Machine-learning estimates, not calculations

{"formula": "zircon-type hafnium silicate", "case": "lutetium–arsenic complex (Lu_Hf–As_O)", "xc": "ML-HSE", "remark": "shallow levels aren't counted", "(+/0) level relative to the valence band maximum [eV]": 2.26}
{"formula": "zincite (zinc oxide)", "case": "beryllium–gallium complex (Beᵢ–Ga_Zn)", "xc": "ML-predicted HSE", "remark": "shallow levels aren't counted", "(3+/+) level relative to the valence band maximum [eV]": 2.35}
{"formula": "zinc-blende gallium arsenide", "sg": "F4̄3m, No. 216", "case": "zirconium–zinc complex (Zr_Ga–Zn_Ga)", "xc": "surrogate HSE", "pairing energy for Fermi level at the conduction band minimum (> 0 is attractive) [eV]": 0.32}
{"formula": "4H-silicon carbide", "sg": "P6₃mc, No. 186", "case": "vacancy-assisted diffusion of substitutional magnesium on silicon sites, q = +2", "xc": "ML-r²SCAN", "migration barrier [eV]": 4.31}